# Estimates from a network trained on simulations for real and hypothetical materials

- Al<sub>2</sub>AgAuSe<sub>2</sub>O<sub>2</sub>(100) surface in P-1, #2: ML-r2SCAN surface energy 0.38 J/m²
- Nb<sub>3</sub>Rh/Si(111) interface, with segregated Ti: ML-r2SCAN interfacial energy per unit area (γ<sub>int</sub>) -0.28 J/m²
- Pb<sub>2</sub>SeO in P2<sub>1</sub>/c, #14: ML-HSE06 estimated electronic band gap 1.66 eV
- CaAuIn<sub>2</sub> in Cmcm, #63, migration of the Ca vacancy, path: the easiest: ML-r²SCAN on a learned potential's paths diffusion barrier 1.50 eV
- amorphous Ge47B38Co15 oxide: ML-r²SCAN+rVV10 (remark: a learned potential made the glass) mass density (ρ) 3.26 g/cm³
- CsHgKSe2 in Cmme: ML-HSE06 estimated electronic band gap 2.91 eV
- Ba3As14 in P21/c, N on As's site: ML-r²SCAN+rVV10 with HSE06 band edges (remark: further charges may be stable) donor level (+1/0) above E<sub>v</sub> 0.18 eV
- ordered Hg<sub>0.5</sub>Cd<sub>0.5</sub>S(110) surface in I-42d, #122: ML-r2SCAN ionization energy 6.06 eV
- amorphous Ge36Sb21Te38Se5: ML-HSE06 (remark: a learned potential made the glass) estimated energy gap excluding band tails 1.23 eV
- KAlSiO4 in I-4: ML-r2SCAN ε<sub>∞</sub> 2.28
- Cs<sub>3</sub>FeNa<sub>2</sub>Bi<sub>2</sub> in R3, #146: ML-r²SCAN+rVV10 estimated electronic band gap 0.58 eV
- Bi<sub>2</sub>FeAlO<sub>6</sub> in Pc, #7: ML-r²SCAN+U (remark: without LO-TO splitting) maximum zone-center phonon frequency (no LO-TO splitting) 722 1/cm
- Ti<sub>18</sub>Ni<sub>3</sub>Mo<sub>9</sub>RuRh<sub>5</sub> in C2/m, #12: ML-r2SCAN plasma energy ħω_p 3.18 eV
- amorphous Zn62Ge38 oxide: ML-r²SCAN+rVV10 (remark: a learned potential made the glass) mass density (ρ) 5.04 g/cm³
- PbSn<sub>0.5</sub>Ti<sub>0.5</sub>O<sub>3</sub>/BaTi<sub>0.75</sub>Ge<sub>0.25</sub>O<sub>3</sub> heterostructure on KNb<sub>0.75</sub>Sb<sub>0.25</sub>O<sub>3</sub>(001): an ML model of a dielectric-dependent hybrid with spin–orbit coupling (remark: this method failed a lab check) VBM of PbSn<sub>0.5</sub>Ti<sub>0.5</sub>O<sub>3</sub> relative to BaTi<sub>0.75</sub>Ge<sub>0.25</sub>O<sub>3</sub> 0.68 eV
- a-B–Se–S (44 at.% B, 28 at.% Se and 28 at.% S): ML-r²SCAN+rVV10 (remark: a learned potential made the glass) Young's modulus E 36.3 GPa